Estimates, from a fitted model

For each compound: ML-estimated transverse sound velocity [km/s]; ML-estimated bulk modulus [GPa]; ML-estimated highest phonon frequency [THz]
V5N6 = 5.3 265 18.4
Y3Fe5S12 = 2.69 63 11.6
LiPSeO = 2.20 25.6 28.6
Ni4Sb4.96Sn7.04 = 2.28 84 6.28
Ir0.1Rh0.9 = 3.53 275 7.11
Cu0.99Ag0.01Cd2AlS4 = 2.34 73 13.4
Nb2GdC = 2.66 132 15.7
Zr3AlC1.9O0.1 (P63/mmc) = 4.36 150 17.9
Mn0.75Fe0.25 = 3.07 118 8.62
PrMgO4 = 3.41 121 22.7
Ca0.93Sr0.07Co1.88As2 (I4/mmm) = 2.70 65 8.44
TiGeTe3 = 1.76 34.1 8.68
Nb3W2 = 2.29 224 7.75
Ca3Cd6Ni6As10 = 2.21 70 7.60
CaMg(GeO3)2 = 3.76 107 26.3
ordered MgSnAs1.5P0.5 = 2.39 56 10.4
BaNaIr2 = 1.70 72 9.16
Ag2Se0.98S0.02 = 1.23 67 6.36
Cs2SbBr5 = 1.25 11.8 5.85
LaCoSb = 2.14 75 6.55
Sr0.95Ni4P2.4Sb9.6 = 2.49 85 9.12
Ca0.9Yb0.1 = 2.08 17.8 5.26
AgCs2Br3 = 1.16 14.5 4.24
Tb2SeO4 = 2.55 100 22.5